Ge1 Ti1 Zr1 in I4/mmm, no. 139 was studied in ML-r2SCAN meta-GGA, where its compressional wave velocity equals 6.0 km s⁻¹.
Ag1 Al1 La1 in Imm2, no. 44 was studied in ML-r2SCAN meta-GGA, where its compressional wave velocity equals 4.0 km s⁻¹.
Within ML-r2SCAN meta-GGA, ordered Mg0.5Cd0.5 in P21/m, no. 11 is found to have a compressional wave velocity of 3.9 km s⁻¹.
Within ML-r2SCAN+rVV10, C12H10O2PbS2 in P21/c, no. 14 is found to have a compressional wave velocity of 3.5 km s⁻¹.
Nb7 Rh1 in Im-3m, no. 229 was studied in ML-r2SCAN meta-GGA, where its compressional wave velocity equals 5.6 km s⁻¹.
Ga2 Ir1 La1 Pt1 in P4/nmm, no. 129 was studied in ML-r2SCAN meta-GGA, where its compressional wave velocity equals 4.0 km s⁻¹.
Within ML-r2SCAN meta-GGA, Cu1 Pt1 Sb1 in P4/nmm, no. 129 is found to have a compressional wave velocity of 3.7 km s⁻¹.
As1 Mo1 O5 in C2/c, no. 15 was studied in ML-r2SCAN meta-GGA, where its compressional wave velocity equals 5.7 km s⁻¹.
Within ML-r2SCAN meta-GGA, Y15Hf7Ni4Pd15 in Amm2 is found to have a compressional wave velocity of 4.1 km s⁻¹.
Mo1 O1 in Pnma, no. 62 was studied in ML-r2SCAN meta-GGA, where its compressional wave velocity equals 6.4 km s⁻¹.
Within ML-r2SCAN+rVV10, Cr1 Se7 Te1 V3 in C2/m, no. 12 is found to have a compressional wave velocity of 3.5 km s⁻¹.
U3NbC4 in Pm-3m was studied in ML-r2SCAN meta-GGA, where its compressional wave velocity equals 5.3 km s⁻¹.
Within ML-r2SCAN+rVV10, Be2 Br7 K3 in Pm-3m, no. 221 is found to have a compressional wave velocity of 3.0 km s⁻¹.
Within ML-r2SCAN+rVV10, As in Pm-3m, no. 221 is found to have a compressional wave velocity of 5.1 km s⁻¹.
Within ML-r2SCAN meta-GGA, Lu1 Na1 O6 Zr2 in C2/c, no. 15 is found to have a compressional wave velocity of 5.4 km s⁻¹.
Within ML-r2SCAN meta-GGA, La5 P3 Sb1 Sn3 in P-1, no. 2 is found to have a compressional wave velocity of 4.1 km s⁻¹.
Within ML-r2SCAN meta-GGA, N4 Nb1 Sr2 Y1 in Pnma, no. 62 is found to have a compressional wave velocity of 5.4 km s⁻¹.
Within ML-r2SCAN meta-GGA, Ga1 La1 P1 Rh2 in P4/mmm, no. 123 is found to have a compressional wave velocity of 5.0 km s⁻¹.
Sr2CuBrN in P4/mmm was studied in ML-r2SCAN meta-GGA, where its compressional wave velocity equals 4.5 km s⁻¹.
Al1 O5 Y2 in Pnma, no. 62 was studied in ML-r2SCAN+U, where its compressional wave velocity equals 7.2 km s⁻¹.
Ag1 As1 Mg1 S3 in Cc, no. 9 was studied in ML-r2SCAN meta-GGA, where its compressional wave velocity equals 4.2 km s⁻¹.
Within ML-r2SCAN meta-GGA, Cr1 Ge4 La1 Pt2 in Amm2, no. 38 is found to have a compressional wave velocity of 4.2 km s⁻¹.
Within ML-r2SCAN+rVV10, Ge1 Ho1 Se1 Y1 in R3m, no. 160 is found to have a compressional wave velocity of 4.6 km s⁻¹.
Ge1 P1 Se2 Sr4 in P2/m, no. 10 was studied in ML-r2SCAN+rVV10, where its compressional wave velocity equals 4.3 km s⁻¹.